Machine-learning estimates, not calculations

Q: What does ML-estimated HSE06 give for Y on Ga's site next to interstitial Mn in wurtzite GaN (remark: shallow levels aren't counted)?
A: The transition level above valence band (+2/+1) is 1.62 eV.

Task: estimate the ML-HSE06 result for interstitial Co next to interstitial Ni in theta-Al2O3 (remark: shallow levels aren't counted).
Answer: position of the +4/+3 level above the VBM 1.41 eV

Q: What does ML-HSE06 give for La on Al's site next to Sc on Al's site in wurtzite AlN in P63mc (remark: shallow levels aren't counted)?
A: The 0/-1 level, VBM-referenced is 5.53 eV.

Task: estimate the ML-HSE06 result for Be on Hf's site next to interstitial F in monoclinic HfO2 (remark: shallow levels aren't counted).
Answer: transition level above valence band (-1/-3) 2.35 eV

Q: What does ML-HSE06 give for a complex of copper in place of one zirconium atom and niobium at a zirconium site in monoclinic ZrO2 (remark: shallow levels aren't counted)?
A: The location of ε(-2/-3) above the valence band edge is 4.45 eV.

Q: What does ML-predicted HSE06 give for the nearest-neighbour configuration of one O atom in an interstitial position and one Nb atom in place of a host Ga atom in InGaZnO4 in P2/m (an ordered alloy) (remark: shallow levels aren't counted)?
A: The energy of the +2/0 transition above the valence band top is 1.74 eV.

Q: What does ML-predicted HSE06 give for the O_i defect with the Fe interstitial as its nearest neighbour in α-quartz SiO2 (remark: shallow levels aren't counted)?
A: The thermodynamic 0/-1 level above the valence band is 4.67 eV.